Sr$_{3}$Ga$_{2}$Si$_{4}$ (space group C2/m); ML-r2SCAN; universal anisotropy factor A$_{U}$: 0.32
LiMgAlSe$_{3}$ (space group P2$_{1}$); ML-r²SCAN+rVV10 and r²SCAN; Fröhlich polaron coupling constant for holes: 1.82
BiCoF$_{5}$ (space group C2/c); ML-r²SCAN+U shifted to the HSE06 gap; Abbe number: 40.4
ordered Zn$_{0.5}$Hg$_{0.5}$Te (space group I$\bar{4}$2d); ML-r²SCAN+rVV10 and r²SCAN; maximum thickness-shear-mode (TSM) coupling coefficient k²: 0.1 %